ML estimates for materials that may not exist (not simulated directly)

[ML-r²SCAN] BaAu₂In in R-3m, (0001)-oriented surface: work function Φ = 1.73 eV
[ML-r²SCAN] PdTi2SiBi2 in R-3m, (01-15) surface: work function Φ = 4.20 eV
[ML-r²SCAN] Lu₃InC in Pm-3m, (111)-oriented surface: work function Φ = 4.07 eV
[ML-r²SCAN] LaRh₂GaSi in P4/nmm, (110)-oriented surface: work function Φ = 3.67 eV